Estimates, from a fitted model

# ML-estimated band gap [electron volts]; ML-estimated shear modulus [GPa]; ML-estimated bulk modulus K [GPa]
HfSnSe₄ (Cmc2₁, orthorhombic): 1.03, 20, 33.4
Ga₁.₇Ag₀.₂₈O₂.₇₂: 3.74, 58, 176
Pt0.9603Zr0.0097S2: 0.90, 36, 48.6
Si₂.₉₄C₀.₀₆N₄: 5.34, 130, 242
Gd₀.₅As₀.₅Ag₃S₃: 1.65, 14, 49.9
Bi₂S₂IF₀.₆Br₀.₄: 1.47, 15, 28.4
Mn₀.₀₄La₃.₉₆Si₃O₄: 0.50, 43, 90
Mg₀.₁₁Zn₀.₈₉Ga₂O₄: 4.56, 80, 193
Nd4Tb0.2In0.8SbS9: 2.01, 30, 63
Nb7Cu3O19: 1.70, 50, 132
Si2Sb: 0.63, 36, 56
PbPS₂.₈₈Te₀.₁₂: 2.34, 15, 32.2
GaClO: 5.08, 21, 31.6
Cs₀.₅Rb₀.₅I: 5.75, 6.1, 11.7
Ba₀.₉₇Sr₀.₀₃TiO₃: 3.25, 75, 124
Yb₂Hf₂Se₇: 1.01, 26, 52
AgZn2Y2.92Nd0.08O7: 3.49, 52, 131
Hg₂.₇Cd₀.₃S₂Cl₂: 2.63, 10, 27.6
Cu₈SbSe₆ (Pmn2₁, orthorhombic): 0.86, 20, 63
Cd₄Sn₀.₉₅Sb₀.₀₅S₆Ni₀.₀₀₅ (Cc, monoclinic): 2.22, 18, 43.8
Cs₃P: 1.05, 5.2, 13.6
Cs₂Sn₀.₀₂Pb₀.₉₈Cl₆: 3.12, 5.5, 10.5
R-3m Sc0.04CS1.96: 3.33, 3.2, 5.9
Yb2EuHgO5: 3.30, 50, 119